Estimates, from a fitted model

entry: AlS | ML-estimated ionization energy | 6.85 eV